{"compound": "Ca₁₃AlGa₅Ag₆Au₃", "space_group": "R-3m", "method": "ML-r2SCAN", "cohesive energy with spin-orbit coupling [eV/atom]": 3.09}
{"compound": "Y₁₂Ho₆Sc₂In₉Pt₂₇", "space_group": "I4/mmm", "method": "ML-r2SCAN", "cohesive energy with spin-orbit coupling [eV/atom]": 5.46}
{"compound": "AgAu₇In₂Ge₂", "space_group": "C2/m", "method": "ML-r2SCAN", "cohesive energy with spin-orbit coupling [eV/atom]": 3.33}
{"compound": "Ti5WMg2", "space_group": "Amm2", "method": "ML-r2SCAN", "cohesive energy with spin-orbit coupling [eV/atom]": 4.16}
{"compound": "BaMgAu₄Al₂", "space_group": "R-3m", "method": "ML-r2SCAN", "cohesive energy with spin-orbit coupling [eV/atom]": 3.75}
{"compound": "CaNb₂Al₄", "space_group": "I4/mmm", "method": "ML-r2SCAN", "cohesive energy with spin-orbit coupling [eV/atom]": 4.50}
{"compound": "LaFeIn", "space_group": "Pnma", "method": "ML-r2SCAN", "cohesive energy with spin-orbit coupling [eV/atom]": 3.81}
{"compound": "BeAlO(PO4)", "space_group": "Pnma", "method": "ML-r2SCAN", "cohesive energy with spin-orbit coupling [eV/atom]": 6.05}
{"compound": "Hf4Zn2In5", "space_group": "P2/m", "method": "ML-r2SCAN", "cohesive energy with spin-orbit coupling [eV/atom]": 3.71}
{"compound": "Pd₂Cr₇GaSb₂", "space_group": "Cmmm", "method": "ML-r2SCAN", "cohesive energy with spin-orbit coupling [eV/atom]": 3.47}
{"compound": "NiIrGaPt", "space_group": "I-4m2", "method": "ML-r2SCAN", "cohesive energy with spin-orbit coupling [eV/atom]": 5.07}
{"compound": "Sr₂Ga₆GeSb", "space_group": "P3m1", "method": "ML-r2SCAN", "cohesive energy with spin-orbit coupling [eV/atom]": 3.04}
{"compound": "Au₁₄PdIn", "space_group": "P4/mmm", "method": "ML-r2SCAN", "cohesive energy with spin-orbit coupling [eV/atom]": 3.60}
{"compound": "SrPbF₄", "space_group": "P4/mmm", "method": "ML-r2SCAN", "cohesive energy with spin-orbit coupling [eV/atom]": 4.49}
{"compound": "RhPtAl₃Sn₂", "space_group": "Fddd", "method": "ML-r2SCAN", "cohesive energy with spin-orbit coupling [eV/atom]": 4.44}
{"compound": "RbNaSnO₃", "space_group": "Cmcm", "method": "ML-r2SCAN", "cohesive energy with spin-orbit coupling [eV/atom]": 4.03}
{"compound": "Cs₂Sb₄S₇", "space_group": "P2₁/c", "method": "ML-r2SCAN+rVV10", "cohesive energy with spin-orbit coupling [eV/atom]": 3.29}
{"compound": "ScNi₃Ir", "space_group": "Cm", "method": "ML-r2SCAN", "cohesive energy with spin-orbit coupling [eV/atom]": 5.20}
{"compound": "Ca₂Pd", "space_group": "Pnma", "method": "ML-r2SCAN", "cohesive energy with spin-orbit coupling [eV/atom]": 3.28}
{"compound": "ordered SrAl₁.₅Ga₀.₅In₂", "space_group": "P-4m2", "method": "ML-r2SCAN", "cohesive energy with spin-orbit coupling [eV/atom]": 2.94}
{"compound": "HfYAu₂", "space_group": "P4mm", "method": "ML-r2SCAN", "cohesive energy with spin-orbit coupling [eV/atom]": 5.00}
{"compound": "Pd₂ScZr", "space_group": "P4/mmm", "method": "ML-r2SCAN", "cohesive energy with spin-orbit coupling [eV/atom]": 5.28}
{"compound": "Pd₇BiSn₂", "space_group": "I4/mmm", "method": "ML-r2SCAN", "cohesive energy with spin-orbit coupling [eV/atom]": 3.99}
{"compound": "Fe₃Co₄Sn", "space_group": "P4/mmm", "method": "ML-r2SCAN", "cohesive energy with spin-orbit coupling [eV/atom]": 4.52}
{"compound": "Sc3Co2Cu", "space_group": "P4/mmm", "method": "ML-r2SCAN", "cohesive energy with spin-orbit coupling [eV/atom]": 4.50}
{"compound": "Cr₇Fe₂Te₂", "space_group": "Imm2", "method": "ML-r2SCAN", "cohesive energy with spin-orbit coupling [eV/atom]": 3.31}
{"compound": "Pd₃Ir₃Te₈", "space_group": "R-3m", "method": "ML-r2SCAN+rVV10", "cohesive energy with spin-orbit coupling [eV/atom]": 3.98}
{"compound": "Sc₄Rh₂Pd₃", "space_group": "P-3m1", "method": "ML-r2SCAN", "cohesive energy with spin-orbit coupling [eV/atom]": 5.20}
{"compound": "CrPS", "space_group": "P2₁3", "method": "ML-r2SCAN+rVV10", "cohesive energy with spin-orbit coupling [eV/atom]": 4.09}
{"compound": "HfZr₂CuNi₂As₃", "space_group": "P4mm", "method": "ML-r2SCAN", "cohesive energy with spin-orbit coupling [eV/atom]": 5.17}
{"compound": "BaRhGa₃", "space_group": "P-1", "method": "ML-r2SCAN", "cohesive energy with spin-orbit coupling [eV/atom]": 3.68}
{"compound": "Mn₃Sn", "space_group": "Pmmn", "method": "ML-r2SCAN", "cohesive energy with spin-orbit coupling [eV/atom]": 3.21}